Estimates, from a fitted model

# ML-estimated Debye temperature θ_D [K]; ML-estimated bulk modulus B [gigapascals]; ML-estimated highest phonon frequency [wavenumbers]; ML-estimated average atomic volume [Å^3]; ML-estimated enthalpy of formation ΔH_f [eV/at.]
tetragonal Ba10Ti6Sn3 (No. 136): 150 24.4 195 35.5 -0.25
Hg0.09Cd0.91I: 120 20.8 159 34.8 -0.53
ErReB: 290 166 621 15.72 -0.47
Hf2Ni3Si4: 450 180 459 13.62 -0.78
Pr0.07V6.93Ge: 480 173 322 13.86 -0.22
TiMo: 350 169 251 16.05 -0.12
Bi1.67Pb0.33Pd: 150 66 153 24.6 -0.24
Mn3As2Ni3N: 320 118 509 12.48 -0.31
SmMgPd0.92H0.08: 210 68 299 22.0 -0.67
Ag0.003Li0.297TaS2: 250 76 442 18.43 -1.28
Nb0.91Hf0.09: 250 166 216 18.44 -0.04
MgAl2Be5: 760 92 657 11.52 -0.05
BaLa4Ge12: 260 62 218 23.2 -0.64
Mg0.9Hg0.1Cr2S4: 340 93 401 18.67 -1.10
Sc0.5624Zr0.1406Fe0.247Cu0.05: 320 80 260 19.83 -0.18
trigonal CuIr2Te3.94S0.06 (No. 164): 160 75 232 22.9 -0.28
NaMnAsSe4: 170 23.7 294 25.8 -0.56
Bi3Al5O12: 460 121 905 12.01 -2.58
Nd2O2.8Se0.2: 370 131 518 16.63 -3.73
Mg1.98Li0.02Ge0.94Sn0.06: 470 53 267 22.0 -0.35
SmHf4As12: 320 107 253 19.67 -0.81
Pt3Sn2Ru2: 250 224 227 15.99 -0.33
CeMgGe4: 270 68 278 21.1 -0.46
ScAl2Pt5: 300 205 318 14.96 -1.05